The numbers that follow are not calculations or measurements: all are machine-learned estimates of what the specified method would give. Some random noise has been added.

In this work, the capture energy (drop in energy on adding one neutral interstitial to the neutral cluster) for interstitial Zn trapped by a vacancy decorated with two Sb on adjacent substitutional sites in silicon at the ML-estimated HSE06 level is about 4.67 eV.
For the bulk-to-interface segregation energy for the Sc interstitial at the boundary between Si(110) and a film of Mo3Ge (remark: an idealized interface), the ML-estimated r2SCAN value is -2.66 eV.
For the Pt interstitial at the interface of Si(001) with an overlayer of Er (hcp) (remark: an idealized interface), ML-estimated r2SCAN gives the minimum segregation energy (interface minus semiconductor interior, at the most favourable site) as -3.41 eV.
For the Sb(0001)/AlN(11-20) (wurtzite structure) boundary decorated with 8.4 atoms of N per square nanometre (remark: this method failed its lab check), the ML-estimated r2SCAN+rVV10 work of separation after relaxation is 0.4 J/m².
The ML-estimated r2SCAN data give the interface segregation energy (lowest-energy interface site minus semiconductor bulk site) for the B interstitial at the Si(110) face beneath a layer of NiSi2 (remark: an idealized interface) as -1.5 eV.
The table lists the ML-estimated r2SCAN+rVV10 relaxed interfacial work of separation for Cu(001) deposited over O at 13.9 atoms per nm² on Ti-ended TiB2(0001) (aluminium diboride structure) (remark: this method has passed no lab check, and failed one on pairs that react) as 1.2 J/m2.
Our ML-estimated r2SCAN+rVV10 estimate of the separation energy per unit area (after relaxation, impurity kept on the side that minimizes the energy) for TiAl(101) deposited over Mn impurities at 8.4e14 cm⁻² on Al-ended 211 MAX-type Ti2AlN(0001) (remark: this method has passed no lab check, and failed one on pairs that react) is 3.7 J/m2.
Within ML-estimated r2SCAN, the interface segregation energy for the PtAl2 (relaxed from COD 9009032)/Ge(001) heterointerface hosting a single Al atom replacing Ge (remark: an idealized interface) comes to -0.5 eV.
The short answer is that the ML-estimated HSE06 incremental interstitial binding energy for the defect in silicon made by adding Pt at an interstitial site to a dopant-vacancy complex of composition Sb2V (remark: all defects neutral) is 3.5 eV.
The segregation energy (final minus initial energy as the dopant leaves the semiconductor interior for the best interface site) obtained with ML-estimated r2SCAN for an interstitial Ni atom at the boundary between Si(111) and a film of CoSi2 (remark: an idealized interface) is -1.2 eV.
Method: ML-estimated HSE06; property: complex binding energy (sum of the two neutral formation energies minus that of the neutral pair); structure: a vacancy left by a missing Ca atom with a vacancy on the Ca sublattice as its nearest neighbour in fluorite CaF2; value: about -0.59 eV.
When an extra Zn atom between lattice sites at an interface site in the Zr3In/Si(001) stack (remark: an idealized interface) is treated with ML-estimated r2SCAN, the interfacial segregation energy is -2.58 eV.
With the ML-estimated r2SCAN+rVV10 functional, the separation energy per unit area (after relaxation, impurity kept on the side that minimizes the energy) for In(101) on B-ended CuAl2-type Mo2B(001) with 7.6 atoms of Cr per square nanometre between them (remark: this method has passed no lab check, and failed one on pairs that react) works out to about 2.8 J/m2.
The defect-pair binding energy for a pair of adjacent defects in silicon comprising Mo occupying one Si site and substitutional Cd (remark: all defects neutral), according to ML-estimated HSE06, is about 0.41 eV.
